{"compound": "MgNiAl2S4", "space_group": "Cmcm", "method": "ML-r²SCAN with spin–orbit coupling", "CB spin-splitting coefficient α [eV Å]": 0.0000}